Machine-learning estimates, not calculations

ML-r2SCAN+rVV10 gives NbIr(110) on CsBr(110) (remark: this method failed a lab check: work of separation) an interfacial work of separation of 0.6 J/m2.